NaSn(PO4)2 (C2/m) by ML-r²SCAN → specific heat at constant volume at 298 K 0.614 J/g·K
La₂GeTe₄ (No. 62) by ML-r2SCAN+rVV10 → specific heat at constant volume at 298 K 0.200 J/g·K
GOS (No. 164) by ML-r²SCAN → specific heat at constant volume at 298 K 0.280 J/g·K
KLaP₂S₆ (No. 2) by ML-r2SCAN+rVV10 → specific heat at constant volume at 298 K 0.500 J/g·K
LiZn₄P₃ (No. 166) by ML-r²SCAN → specific heat at constant volume at 298 K 0.513 J/g·K
Ca₂Mg₂As₃ (No. 12) by ML-r²SCAN → specific heat at constant volume at 298 K 0.461 J/g·K
Al₃ZnCd₂Sb₃Te₃ (No. 160) by ML-r²SCAN → specific heat at constant volume at 298 K 0.253 J/g·K
ordered KAlTe₀.₅S₁.₅ (No. 5) by ML-r2SCAN+rVV10 → specific heat at constant volume at 298 K 0.505 J/g·K
K2AlP2S7 (C2/m) by ML-r2SCAN+rVV10 → specific heat at constant volume at 298 K 0.653 J/g·K
CaGaF₅ (No. 15) by ML-r²SCAN → specific heat at constant volume at 298 K 0.715 J/g·K
SrNiNpS₃ (No. 148) by ML-r²SCAN → specific heat at constant volume at 298 K 0.299 J/g·K
BaGe2O5 (P-1) by ML-r²SCAN → specific heat at constant volume at 298 K 0.412 J/g·K
ordered BaSrZn₀.₆Cd₀.₄S₃ (No. 4) by ML-r2SCAN+rVV10 → specific heat at constant volume at 298 K 0.346 J/g·K
LaSi (Cmcm) by ML-r²SCAN → specific heat at constant volume at 298 K 0.281 J/g·K
Mg₂Ga₉Ge₁₀AsP₁₂ (No. 160) by ML-r2SCAN+rVV10 → specific heat at constant volume at 298 K 0.410 J/g·K
ScAg3S4 (I-42m) by ML-r²SCAN → specific heat at constant volume at 298 K 0.380 J/g·K
Sr₆SbSc(BO₃)₆ (No. 2) by ML-r2SCAN+U → specific heat at constant volume at 298 K 0.524 J/g·K
VTlSeS₃ (No. 31) by ML-r2SCAN+rVV10 → specific heat at constant volume at 298 K 0.311 J/g·K
RbTlO₂ (No. 166) by ML-r²SCAN → specific heat at constant volume at 298 K 0.277 J/g·K
NiTi₈O₁₈ (No. 12) by ML-r²SCAN → specific heat at constant volume at 298 K 0.679 J/g·K
ScFe2Sb2 (P-1) by ML-r²SCAN → specific heat at constant volume at 298 K 0.295 J/g·K
SrAl₂C₂ (No. 164) by ML-r²SCAN → specific heat at constant volume at 298 K 0.559 J/g·K
W₂Co₃ (No. 63) by ML-r²SCAN → specific heat at constant volume at 298 K 0.209 J/g·K
Bi₃NF₆ (No. 57) by ML-r²SCAN → specific heat at constant volume at 298 K 0.295 J/g·K
LiH₂VO₄ (No. 33) by ML-r²SCAN → specific heat at constant volume at 298 K 0.97 J/g·K
Hf₂Co₂RhS₇ (No. 14) by ML-r2SCAN+rVV10 → specific heat at constant volume at 298 K 0.333 J/g·K
Eu₇Cl₂F₁₂ (No. 174) by ML-r²SCAN → specific heat at constant volume at 298 K 0.353 J/g·K
ZnMn₂Ti₃(PO₄)₆ (No. 146) by ML-r2SCAN+U → specific heat at constant volume at 298 K 0.666 J/g·K
U₂PbS₂O₆ (No. 13) by ML-r²SCAN → specific heat at constant volume at 298 K 0.268 J/g·K
Cs₄Co₃H₁₀ (No. 2) by ML-r2SCAN+U → specific heat at constant volume at 298 K 0.353 J/g·K
MnTcAsO₆ (No. 102) by ML-r2SCAN+U → specific heat at constant volume at 298 K 0.495 J/g·K
MgAlO(BO3) (Ccc2) by ML-r²SCAN → specific heat at constant volume at 298 K 0.863 J/g·K